Estimates, from a fitted model

Columns: ML-estimated elastic stiffness constant C12 [GPa]; ML-estimated characteristic Debye temperature [K]; ML-estimated T_m [K]
Cs5Rb2NiCl9 is 10 148 836
Mn0.98Mg0.01Ca0.01C0.4Pd0.6O3 is 90 398 1336
Ta3Ge is 130 257 2453
Sr(HO)2 is 29 337 1016
Ta0.31W0.69 is 190 335 3310
Co2.85Ni0.15O4 is 170 517 1763
MnIn3AsN7 is 100 409 1316
K3SiF7 is 21 313 899
Sr2MnO2Zn1.48Ni0.02Te2 is 56 215 1443
Sr1.9Ca0.1NiWO6 is 100 425 2192
Lu0.8Er0.2AgO2 is 69 269 1916
Gd3Co29Si4Te10 is 78 298 1445
CrCoPd is 130 390 1543
AlFeCu2 is 120 371 1238
tetragonal Rb2CuBr4 (P4/mmm, #123) is 7.8 125 671
Bi0.9Ge0.1 is 30 109 481